Rough figures, taken from calculations and perturbed at random.

For Mg on Hf's site next to Sr on Hf's site in HfZrO4 (Pc, an ordered alloy) (remark: the host may rearrange around Mg_Hf–Sr_Hf(+1)), the (1+/0) thermodynamic transition level above the valence band edge expected from approximate PBE0 is about 1.34 eV.
Here the association energy (neutral pair from neutral constituents, isolated defects minus complex) for the nitrogen-tungsten pair (N(S)–W(Mo)) in 2H-molybdenum(IV) sulfide (P6_3/mmc, #194) is given by approximate DFT-HSE06 as about -0.04 eV.
With approximate r²SCAN+rVV10, the work of separation for cubic La2Hf2O7 (110) on a cubic SrO (100) substrate is 1.31 J/m².
Here the lowest energy found at a separation of 4.87 Å relative to the nearest-neighbor pair (charge state +4) for a vacancy of O next to a vacancy of O in cubic Y2O3 (Ia-3) is given by approximate DFT-r2SCAN as -0.3 eV.
For Sn replacing Ga or In at the interface of In0.25Ga0.75N grown on GaN(0001) (2.85×10¹⁴/cm²), the energy difference ΔE (Ga site in the bulk-like region of GaN minus main interfacial site) at the approximate DFT-r2SCAN level of theory is about 0.24 eV.
As for YF3 (001) covered by Mo (110), the electron Schottky barrier with approximate r²SCAN+rVV10 with HSE06 band edges comes out at about 3.5 eV.
The predicted hole Schottky barrier for I4/mmm WSi2(001) on Cmcm CaSO4(010) (remark: this method failed a lab check: a barrier's change between two metals on one substrate), using approximate r²SCAN+rVV10 with HSE06 band edges, is about 5.88 eV.
With exchange and correlation described by approximate DFT-HSE06, the association energy (B(Si)^0 + Ga(Si)^0 ⇌ (B(Si)-Ga(Si))^0, isolated defects minus complex) for the boron-gallium pair (B(Si)–Ga(Si)) in 4H-carborundum is about 0.62 eV.
The table lists the approximate DFT-HSE06 (2+/0) thermodynamic transition level below the conduction band edge for the sulfur-vacancy pair (S(O)–Va(Si)) in alpha-quartz silicon dioxide as 4.18 eV.
The approximate DFT-r2SCAN prediction for the formation energy of a vacancy of vacancy-mediated zinc diffusion on the gold sublattice in fcc gold is 0.56 eV.
Note on Zn migration by the vacancy mechanism in CdTe (F-43m, zinc-blende, on Cd's site, paired with a vacancy of Cd, charge -2): 3D migration energy barrier Em with approximate DFT-r2SCAN is about 2.0 eV.
The predicted diffusion barrier in the (1 0 0) plane (upper limit) for vacancy-mediated indium diffusion on the hafnium sublattice in monoclinic hafnium dioxide (charge state -5) (remark: The guest and the vacancy have formal charges of one sign, so they may repel, and be kept together only by the definition), using approximate DFT-r2SCAN, is about 3.15 eV.
For ZrSe2 on Mo0.75W0.25Se2 (remark: this method failed a lab check: barrier for holes), the valence band offset Ev(Mo0.75W0.25Se2) − Ev(ZrSe2) at the approximate r²SCAN+rVV10 with HSE06 band edges level of theory is about 0.66 eV.
If approximate r²SCAN+rVV10 is used for monolayer InSe on PdTe2, the resulting unrelaxed interfacial cleavage energy is 0.30 J/m².
